| crystal | symmetry | system | theory | remark | result |
|---|---|---|---|---|---|
| glassy In–Se–S (3 at.% In, 10 at.% Se and 87 at.% S) | - | - | ML-r²SCAN+rVV10 | a learned potential made the glass | mass density 2.4 g/cc |
| ZrNi/GaN (10-10) interface | - | - | ML-r2SCAN | - | interface energy E_int -0.2 J m⁻² |
| GaPSb (43.75% Sb)/Hg0.125Zn0.5Cd0.375S, strained to GaAs (001) | - | - | ML-HSE06+SOC | this method failed a lab check | band offset CBM(Hg0.125Zn0.5Cd0.375S) − CBM(GaP0.5625Sb0.4375) -0.7 eV |
| CsFeSe2(100) surface | C2/c | - | ML-r2SCAN | - | valence band maximum below the vacuum level 4.2 eV |
| LiBa2InTe3(10-12) surface | P63mc | - | ML-r²SCAN+rVV10 | - | valence band maximum below the vacuum level 4.0 eV |
| ZnMgS (18.75% Zn)/ZnSe, strained to GaAs (001) | - | - | ML-HSE06+SOC | this method failed a lab check | band offset VBM(Zn0.1875Mg0.8125S) − VBM(ZnSe) -1.4 eV |
| tetragonal YSi2 (001) deposited on Rb2P3 (111) | - | - | ML-r²SCAN+rVV10 | this method failed a lab check | work per unit area to separate the interface into two free surfaces 0.5 J m⁻² |
| BaSr2V3O3F15 | P-3m1 | - | ML-r2SCAN | - | electron effective mass 27 m0 |
| YZn3Ga8N11 | Pca21 | evaluated at temperature T = 300 K | ML-r2SCAN | - | monoisotopic lattice thermal conductivity 29 W/(m·K) |
| In0.5Ga0.5P/In0.3125Al0.0625Ga0.625P on GaAs(001) | - | - | ML-HSE06+SOC | this method failed a lab check | band offset VBM(In0.5Ga0.5P) − VBM(In0.3125Al0.0625Ga0.625P) 0.0 eV |
| Ba2PdSe | R-3m | - | ML-r2SCAN | - | hole effective mass mh* 1.0 m0 |
| Ca3Al2P4 | C2/c | - | ML-r2SCAN | - | predicted band gap Eg 1.5 eV |